Surrogate-model predictions

Formula, Functional, Remark, Work of separation [J m-2]
Pm-3m Ni3Ge(100) on P21/m HfSe3(101), surrogate r2SCAN+rVV10, this method failed a lab check: work of separation, 2.6
NaCl-type PaAs(100) covered by tetragonal YSi2(001), surrogate r2SCAN+rVV10, -, 1.8
tetragonal Pd4Se(001) covered by rhombohedral Bi3Se4(0001), surrogate r2SCAN+rVV10, -, 2
cubic Li2S(110) covered by tetragonal PdHg(110), surrogate r2SCAN+rVV10, this method failed a lab check: work of separation, 0.7